- Ir₅Mg₂B₂P (P4/mbm, #127): ML-r²SCAN ΔH_f (incl. SOC) -0.49 eV atom⁻¹
- AgTl₃F₆ (C2/m, #12): ML-r²SCAN shifted to the HSE06 gap direct optical absorption coefficient α at λ = 589 nm 0.0 per μm
- C₂₂H₂₄W₂O₆ (P1̄, #2): ML-r²SCAN+rVV10 elastic tensor component C44 6.9 GPa
- SrLi₂SiSe₄ (I4̄2m, #121): ML-r²SCAN+rVV10 and r²SCAN maximum piezoelectric strain constant in shear 14.8 pC/N
- Sn4SiAs6 (Cc): ML-r²SCAN+rVV10 elastic tensor component C44 25.7 GPa
- Zn₂MnAs₂O₈ (P1̄, #2): ML-r²SCAN+U longitudinal wave velocity 5.21 km/s
- Zr₂FeBa₃S₉ (P3̄m1, #164): ML-r²SCAN Curie-Weiss temperature θ_CW 166 K
- Ti10In6C (P31m): ML-r²SCAN elastic tensor component C33 192 GPa
- Cu₅NiP₃ (Pmmn, #59): ML-LDA E-modulus 125 GPa
- Ga4BiSb3 (Pmn21), (100) surface: ML-r²SCAN mean of the two principal surface stresses (tension positive) 0.50 N/m
- Cs₂SeBr₃ (P2₁/c, #14): ML-r²SCAN+rVV10 elastic tensor component C12 9 GPa
- MgHoCsTe₃ (Cmmm, #65), Sb-on-Te substitution, at the defect's most favorable μ limit: ML-r²SCAN+rVV10 with HSE06 band edges (remark: further charges may be stable) energy of formation for net charge +1 with the electron chemical potential at the VBM 1.02 eV
- ordered Ba₀.₇₅Ca₀.₂₅SnO₃ (Imm2, #44): ML-r²SCAN band-gap shift per unit pressure 74 meV/GPa
- AlBa₃N₃ (P6₃/m, #176), N-on-Al antisite, at the defect's most favorable μ limit: ML-r²SCAN with HSE06 band edges (remark: further charges may be stable) energy of formation for net charge -1 with the electron chemical potential at the VBM 4.01 eV
- AlSc₅B₂ (I4/mcm, #140): ML-r²SCAN SOC-corrected cohesive energy 4.91 eV atom⁻¹
- C₁₇H₁₃F₃O₂S (P1̄, #2): ML-r²SCAN + SOC VB spin splitting 0.00 meV